Estimates from a network trained on simulations (not simulated directly)

Calculations on a-Hf0.6B0.4O1.8 in contact with monolayer MoS2 with ML-r2SCAN with hybrid band edges (remark: a learned potential made the glass; this method failed a lab check) yield a conduction band discontinuity (barrier for electrons) of 2.44 eV.